Rough figures, taken from calculations and perturbed at random

compound & case & method & pair binding energy (neutral pair from neutral constituents, energy released on pairing) [eV] \\
\hline
bixbyite In$_{2}$O$_{3}$ & Hf$_{\mathrm{In}}$–Mo$_{\mathrm{In}}$ & approximate HSE06 hybrid DFT & -0.39 \\